Formula & Space group & Method & Incompressibility [GPa] \\
\hline
Ba2MgO2F2 & I4/mmm & ML-r2SCAN meta-GGA & 79 \\
Sc5ZnAg4 & Pmma & ML-r2SCAN meta-GGA & 86 \\
LaCaSi2 & Amm2 & ML-r2SCAN meta-GGA & 62 \\
ScSbO4 & P21212 & ML-r²SCAN+rVV10 & 193 \\
Sc$_{5}$Au$_{2}$As & #140 & ML-r2SCAN meta-GGA & 90 \\
Ag$_{4}$FePdRh$_{4}$Te$_{11}$ & #156 & ML-r²SCAN+U & 71 \\
CdCuZn$_{2}$ & #123 & ML-r2SCAN meta-GGA & 95 \\
Re4Tc6Mo2C3 & R-3m & ML-r2SCAN meta-GGA & 345 \\